Surrogate-model predictions

surrogate HSE06 predicts that a Si–Ti defect pair (Si_Se–Ti_W) in 2H-WSe2 has an Eb for Si_Se (q = 0) + Ti_W (q = 0) ⇌ (Si_Se-Ti_W) (q = 0) (energy cost of separating the pair) of 0.38 eV. estimated r2SCAN gives Nb interstitial migration in zinc-blende BN in F-43m, #216 (triply positive) a migration barrier of 2.2 eV. surrogate HSE06 gives a Ga–C defect pair (Ga_As–C_i) in zinc-blende GaAs in F-43m, #216 an Eb for Ga_As (q = -1) + C_i (q = 0) ⇌ (Ga_As-C_i) (q = -1) (energy cost of separating the pair) of 1.33 eV. ML-r2SCAN predicts that diffusion of Si-site La via Si vacancies in 4H-SiC in P6_3mc, #186 (doubly negative) has a migration barrier of 3.76 eV. ML-HSE06 predicts that a Pd–vacancy defect pair (Pd_Si–v_Si) in c-Si (remark: shallow levels aren't counted) has an ε(1-/2-) − Ev of 0.82 eV. ML-estimated HSE06 predicts that a Cd–Zn defect pair (Cd_Ga–Zn_Ga) in wurtzite GaN in P6_3mc, #186 (remark: shallow levels aren't counted) has an Ec − ε(0/1-) of 2.77 eV. ML-estimated HSE06 gives a Hf–Zn defect pair (Hf_Ce–Zn_Ce) in ceria (CeO2) (remark: shallow levels aren't counted) an ε(2+/1+) − Ev of 0.46 eV. ML-predicted r2SCAN predicts that diffusion of Si-site Sn via Si vacancies in fluorite-type NiSi2 in Fm-3m, #225 has a migration barrier of 1.75 eV. ML-estimated HSE06 predicts that an As–Sr defect pair (As_Hf–Sr_Hf) in ordered Hf0.5Zr0.5O2 in Pc, #7 (ordered alloy phase) (remark: shallow levels aren't counted) has an ε(3-/5-) − Ev of 5.08 eV. surrogate HSE06 gives a C–Si defect pair (C_O–Si_Sc) in cubic Sc2O3 in Ia-3, #206 an Eb for neutral pair from neutral constituents (energy cost of separating the pair) of 3.6 eV. ML-HSE06 gives a Hf–N defect pair (Hf_Mg–N_O) in periclase (MgO) an Eb for Fermi level at the conduction band minimum (energy cost of separating the pair) of 0.51 eV. surrogate HSE06 predicts that a F–Lu defect pair (F_O–Lu_Be) in wurtzite BeO (remark: shallow levels aren't counted) has an ε(0/2-) − Ev of 7.79 eV. estimated HSE06 gives a Lu–C defect pair (Lu_Si–C_i) in alpha-quartz SiO2 in P3_221, #154 an Eb for Lu_Si (q = -1) + C_i (q = +1) ⇌ (Lu_Si-C_i) (q = 0) (energy cost of separating the pair) of 1.89 eV. ML-HSE06 predicts that an O–Zr defect pair (O_Hf–Zr_Hf) in monoclinic HfO2 in P2_1/c, #14 (remark: shallow levels aren't counted) has an ε(3-/4-) − Ev of 4.47 eV. ML-estimated HSE06 predicts that C on Al's site next to Li on Al's site in wurtzite AlN in P63mc has an Eb for C_Al (q = +1) + Li_Al (q = +1) ⇌ (C_Al-Li_Al) (q = +2) (energy cost of separating the pair) of 1.04 eV. ML-estimated HSE06 gives a B–Cl defect pair (B_Ti–Cl_O) in rutile (TiO2) an Eb for B_Ti (q = -1) + Cl_O (q = +3) ⇌ (B_Ti-Cl_O) (q = +2) (energy cost of separating the pair) of 1.39 eV.